Estimates from a network trained on simulations for materials that may not exist (not first-principles results)

MgCN₂ (Pna2₁, No. 33), Mg and C on each other's sites, charge: 0 / ML-r2SCAN / close anti-site pair energy: 4.22 eV
ordered Ba₀.₅Ca₀.₅Cd₂ (P6/mmm, No. 191), Ba and Cd on each other's sites, charge: 0 / ML-r2SCAN / close anti-site pair energy: 1.82 eV
Rb₂Ti₆O₁₃ (C2/m, No. 12), Rb and Ti on each other's sites, charge: 0 / ML-r2SCAN / close anti-site pair energy: 4.60 eV
CaInIrO₆ (P3̄1c, No. 163), In and Ca on each other's sites, charge: 0 / ML-r2SCAN / close anti-site pair energy: 0.83 eV
ordered W₀.₇₅Mo₀.₂₅Se₂ (P6̄m2, No. 187), Mo and W on each other's sites, charge: 0 / ML-r2SCAN+rVV10 / close anti-site pair energy: -0.04 eV
Mg₈Pb₃ (R3̄m, No. 166), Mg and Pb on each other's sites, charge: 0 / ML-r2SCAN / close anti-site pair energy: 0.71 eV
NiPt₃ (P4/mmm, No. 123), Ni and Pt on each other's sites, charge: 0 / ML-r2SCAN / close anti-site pair energy: 0.31 eV
YV₈Cu₆MoO₂₄ (Im3̄, No. 204), Cu and V on each other's sites, charge: 0 / ML-r2SCAN / close anti-site pair energy: 1.13 eV
Co3Ni5 (P4/mmm), Co and Ni on each other's sites, charge: 0 / ML-r2SCAN / close anti-site pair energy: 0.02 eV
LaCoSb (F4̄3m, No. 216), Sb and La on each other's sites, charge: 0 / ML-r2SCAN / close anti-site pair energy: 3.29 eV
Ca8Ir2Pt (Cm), Ir and Pt on each other's sites, charge: 0 / ML-r2SCAN / close anti-site pair energy: 0.01 eV
ReNi₃ (I4/mmm, No. 139), Ni and Re on each other's sites, charge: 0 / ML-r2SCAN / close anti-site pair energy: 0.59 eV